These calculated values have been blurred a little, so none is exact.

Note on a H_{i}-H_{i} pair in monoclinic ordered Hf0.5Zr0.5O2 (Pc, no. 7, alloy with ordered site occupancy): transition level (0/-2) above Ev with approximate PBE0 is about 4.52 eV.
For a Si_{Zr}-Nb_{Zr} pair in monoclinic zirconia (P2_1/c, no. 14), the donor level (+1/0) above Ev at the approximate DFT-r2SCAN level of theory is 4.25 eV.
This section concerns a N_{O}-Ge_{Ga} pair in monoclinic gallium oxide (remark: the host may rearrange around Ge_Ga–N_O(+3)), whose triple donor level (+3/+2) above Ev in approximate DFT-HSE06 is about 1.06 eV.
Evaluating the donor level (+1/0) above Ev for a v_{O}-B_{Si} pair in α-quartz silica with approximate PBE0 gives about 5.33 eV.
For reference, the approximate DFT-r2SCAN transition level (+4/+2) above Ev for a Sr_{Hf}-C_{O} pair in m-hafnium oxide (remark: C_O–Sr_Hf(+4) may not be converged) is 1.41 eV.
Turning to a F_{O}-B_{Be} pair in wurtzite beryllium oxide (remark: B_Be–F_O can rearrange into a lower defect), the approximate PBE0 double acceptor level (-1/-2) above Ev amounts to about 7.74 eV.
Note on a F_{i}-Sr_{Hf} pair in monoclinic hafnium oxide (P2_1/c, no. 14) (remark: Sr_Hf–F_i(0) can rearrange into a lower defect; the host may rearrange around Sr_Hf–F_i(0); Sr_Hf–F_i(-1) can rearrange into a lower defect; the host may rearrange around Sr_Hf–F_i(-1); Sr_Hf–F_i can rearrange into a lower defect): acceptor level (0/-1) above Ev with approximate DFT-r2SCAN is about 0.9 eV.
Property: donor level (+1/0) above Ev; system: La on Hf's site next to a vacancy of O in monoclinic HfO2 (P21/c); approximate DFT-r2SCAN value: 2.89 eV.
We report the approximate DFT-HSE06 transition level (-1/-4) above Ev for a v_{In}-Zn_{In} pair in bixbyite indium oxide (Ia-3, no. 206) (remark: Zn_In–v_In(-4) may not be converged) as about 2.45 eV.
The approximate PBE0 data give the transition level (0/-2) above Ev for a H_{i}-F_{O} pair in low quartz (silica) as 7.84 eV.
Q: What is the approximate PBE0 triple acceptor level (-2/-3) above Ev for a Zn_{Al}-C_{Al} pair in alpha-alumina (remark: C_Al–Zn_Al(-3) has rearranged away from the named sites; the host may rearrange around C_Al–Zn_Al(-3))? A: 6.67 eV.
The approximate DFT-r2SCAN functional places the triple acceptor level (-2/-3) above Ev for a Ti_{Hf}-La_{Hf} pair in monoclinic ordered Hf0.5Zr0.5O2 (Pc, no. 7, alloy with ordered site occupancy) at about 3.85 eV.
Result for a H_{i}-B_{Si} pair in alpha-quartz silica (P3_221, no. 154), approximate PBE0 level, donor level (+1/0) above Ev: 0.6 eV.
For the donor level (+1/0) above Ev of a La_{Hf}-Ga_{Hf} pair in monoclinic ordered Hf0.5Zr0.5O2 (Pc, no. 7, alloy with ordered site occupancy) (remark: the host may rearrange around Ga_Hf–La_Hf(+1); a lower state of Ga_Hf–La_Hf(+1) may be missing; the host may rearrange around Ga_Hf–La_Hf(0)), approximate DFT-r2SCAN yields 0.6 eV.
